Crystal	Theory	Remark	Schottky barrier height for electrons [eV]
SrRuO3(010) contact on YN(100)	ML-r²SCAN+rVV10 with HSE06 band edges	this method failed a lab check	0.26
In(110) contact on Au2O3(100)	ML-r²SCAN+rVV10 with HSE06 band edges	this method failed a lab check	0.93
V5Si3(101) contact on KO(010)	ML-r²SCAN+rVV10 with HSE06 band edges	this method failed a lab check	1.58
R32 Ni3Se2(10-11) on I-42m Cu2CdSiTe4(001)	ML-r²SCAN+rVV10 with HSE06 band edges	this method failed a lab check	0.67
BaNb4O6(100) contact on Ga2Se3(010)	ML-r²SCAN+rVV10 with HSE06 band edges	this method failed a lab check	0.81
TiN(100) contact on PbSb2O6(11-20)	ML-r²SCAN+rVV10 with HSE06 band edges	this method failed a lab check	0.71
TiSb2(112) contact on ZnSnAs2(101)	ML-r²SCAN+rVV10 with HSE06 band edges	this method failed a lab check	0.34
HfW2(111) contact on hexagonal GaN(0001)B, coincidence cell 4	ML-r²SCAN+rVV10 with HSE06 band edges	this method failed a lab check	0.59
Ti6O(0001) contact on CeO2(111)	ML-r²SCAN+rVV10 with HSE06 band edges	this method failed a lab check	0.72
Ga(111) contact on NaH(100)	ML-r²SCAN+rVV10 with HSE06 band edges	this method failed a lab check	1.86
Fm-3m Cu(100) on C2221 BaNb2O6(010)	ML-r²SCAN+rVV10 with HSE06 band edges	this method failed a lab check	0.32
NbAs(001) contact on InAs(110)	ML-r²SCAN+rVV10 with HSE06 band edges	this method failed a lab check	-0.25
Dy(0001) contact on YCuS2(100), coincidence cell 2	ML-r²SCAN+rVV10 with HSE06 band edges	this method failed a lab check; 4f levels left out	0.48
Ti3Al(0001) contact on ScPtSb(110)	ML-r²SCAN+rVV10 with HSE06 band edges	this method failed a lab check	0.76
P63/mmc Mo2GaC(10-10) on Pmn21 Cu2CdSiSe4(010)	ML-r²SCAN+rVV10 with HSE06 band edges	this method failed a lab check	0.41
AuSn(0001) contact on cubic CdSe(110)	ML-r²SCAN+rVV10 with HSE06 band edges	this method failed a lab check	0.14
NdSe(100) contact on Sc2O2S(0001)	ML-r²SCAN+rVV10 with HSE06 band edges	this method failed a lab check; 4f levels left out	0.25
Ir4Si5(001) contact on hexagonal CdSe(0001)B, coincidence cell 3	ML-r²SCAN+rVV10 with HSE06 band edges	this method failed a lab check	0.05
ZrTe5(010) contact on CuAlS2(110)	ML-r²SCAN+rVV10 with HSE06 band edges	this method failed a lab check	1.82
VNi3(101) contact on Cu2HgSiTe4(001)	ML-r²SCAN+rVV10 with HSE06 band edges	this method failed a lab check	0.38
Pt2B(0001) contact on MgO(100)	ML-r²SCAN+rVV10 with HSE06 band edges	this method failed a lab check	4.07
CrO2(101) contact on LaCuO2(01-12)	ML-r²SCAN+rVV10 with HSE06 band edges	this method failed a lab check	2.78
Pb(100) contact on BaTiF6(10-10)	ML-r²SCAN+rVV10 with HSE06 band edges	this method failed a lab check	0.51
Fm-3m HoTe(100) on Pnma AlO2H(100)	ML-r²SCAN+rVV10 with HSE06 band edges	this method failed a lab check; 4f levels left out	2.55
Ti2O(0001) contact on SeO2(100)	ML-r²SCAN+rVV10 with HSE06 band edges	this method failed a lab check	2.32
Pm-3m Sc3InN(110) on Fm-3m HfO2(111)	ML-r²SCAN+rVV10 with HSE06 band edges	this method failed a lab check	0.71
LaPd3(111) contact on AlNbO4(20-1), coincidence cell 4	ML-r²SCAN+rVV10 with HSE06 band edges	this method failed a lab check	1.29
WN(0001) contact on Ca3AsN(100)	ML-r²SCAN+rVV10 with HSE06 band edges	this method failed a lab check	1.32
TaB2(0001) contact on monoclinic ZrO2(110)	ML-r²SCAN+rVV10 with HSE06 band edges	this method failed a lab check	1.00
Fm-3m Cu(100) on R-3m BaTiF6(11-20)	ML-r²SCAN+rVV10 with HSE06 band edges	this method failed a lab check	0.54
Fm-3m Ag(110) on P63/mmc GaSe(0001)	ML-r²SCAN+rVV10 with HSE06 band edges	this method failed a lab check	0.24
TaGe2(10-11) contact on Bi2Se3O10(110)	ML-r²SCAN+rVV10 with HSE06 band edges	this method failed a lab check	1.52